crystal  space group  theory  plasma energy [eV]
AlBa6N3  #11  ML-r²SCAN+rVV10  1.18